Predictions of a model fitted to DFT for known or invented materials (not first-principles results):

Calculations on NH4LiAsO3F (#14) with ML-r²SCAN+rVV10 yield a vibrational Helmholtz free energy at 200 K of 161 meV atom⁻¹.

With ML-r2SCAN, we obtain for Ti2AuAl3 (Cmmm) a ρ·λ of 16 ×10⁻¹⁶ Ω m².

Calculations on C9H9N3O2S2 (#2) with ML-r2SCAN yield a band gap Eg neglecting spin-orbit coupling (r2SCAN) of 2.7 eV.

Calculations on RbNp2F8 (#12) with ML-r2SCAN yield an ε2 at 2 eV excluding the intraband (Drude) term of 0.17.

With ML-r²SCAN+rVV10 shifted to the HSE06 gap, we obtain for Ba3CeMgS6 (#167) a Δn at 589 nm of 0.15.

Calculations on Co2In13 (#2) with ML-r2SCAN yield a Debye temperature of 161 K.

Calculations on Nd4Ti6Cu2Ge11 (Pm-3m) with ML-r2SCAN yield an intensity reflection coefficient at 450 nm of 47 %.

Calculations on Ag5Zn2Al4 (#12) with ML-r2SCAN yield a formation energy with SOC of 0.0 eV/atom.

Calculations on Zr3B15Pd5Pt2 (#63) with ML-r2SCAN yield a figure of merit ρλ along the optimal transport axis of 16 ×10⁻¹⁶ Ω m².

Calculations on ordered MgGa0.75Al0.25 (#44) with ML-r2SCAN yield a negative of the ratio of the real to the imaginary part of the permittivity at 633 nm of 0.3.

Calculations on a neutral O vacancy (V_O) in Sc7GaO12 (#15) (μ_O at the O-rich limit) with ML-r2SCAN yield a total magnetic moment change ΔM of 0.0 Bohr magnetons.

With ML-r²SCAN+U, we obtain for Ho2ZnMoO6 (#15) a speed of sound (longitudinal) of 5.5 km s⁻¹.